Estimated by a model fitted to DFT

[surrogate r2SCAN+rVV10] P213 RuSi(110) on R-3m KLaTe2(10-14): work of separation = 0.9 J/m²